Surrogate-model predictions

According to estimated HSE06, the Sn_Cu-K_i complex in Cu2O (space group Pn-3m) (remark: shallow levels aren't counted) has a ε(+2/+1) referenced to the valence band edge of 0.94 eV.

According to ML-HSE06, a complex of an Ag_Ga substitution and a silicon atom occupying an indium site in CuAu-I ordered InGaAs2 (space group P-4m2) (an ordered alloy) (remark: shallow levels aren't counted) has a transition level above valence band (0/-1) of 0.22 eV.

According to estimated HSE06, a complex of interstitial O and one La atom in place of a host Ga atom at nearest-neighbour separation in InGaZnO4 (space group P2/m) (an ordered alloy) (remark: shallow levels aren't counted) has a ε(+1/0) − E_V of 0.85 eV.

At the surrogate HSE06 level, a Cl interstitial beside a P_N substitution in wurtzite GaN (space group P63mc) (remark: shallow levels aren't counted) shows a +1/0 thermodynamic level (from VBM) of 2.49 eV.

At the ML-HSE06 level, an empty La lattice site directly beside one In atom in place of a host La atom in rhombohedral LaAlO3 (space group R-3c) (remark: shallow levels aren't counted) shows a ε(0/-1) referenced to the valence band edge of 0.48 eV.

At the surrogate HSE06 level, B on the Si sublattice next to Ca on the Si sublattice in diamond cubic Si (space group Fd-3m) (remark: shallow levels aren't counted) shows a transition level above valence band (+1/0) of 0.13 eV.

At the ML-estimated HSE06 level, the Bi_C-O_i complex in 4H-SiC (space group P63mc) (remark: shallow levels aren't counted) shows a ε(+3/+2) − E_V of 0.14 eV.

According to ML-predicted HSE06, Ag on Hf's site next to Ti on Hf's site in baddeleyite-type HfO2 (remark: shallow levels aren't counted) has a ε(-1/-2) referenced to the valence band edge of 1.74 eV.

At the ML-HSE06 level, the Cd_Hf-F_O complex in Hf0.5Zr0.5O2 in hafnia's polar orthorhombic form, with Hf and Zr in alternate (001) planes (remark: shallow levels aren't counted) shows a transition level above valence band (0/-1) of 0.93 eV.

At the ML-HSE06 level, Cd on Si's site next to Mg on Si's site in α-quartz SiO2 (remark: shallow levels aren't counted) shows a -1/-2 level, VBM-referenced of 3.59 eV.

At the ML-estimated HSE06 level, a single Al vacancy paired with substitutional W on the Al site at nearest-neighbour distance in wurtzite AlN (remark: shallow levels aren't counted) shows a transition level above valence band (+1/0) of 1.87 eV.

According to estimated HSE06, Be substituting for Sn next to an extra, interstitial C atom in rutile SnO2 (remark: shallow levels aren't counted) has a transition level above valence band (+3/+2) of 0.01 eV.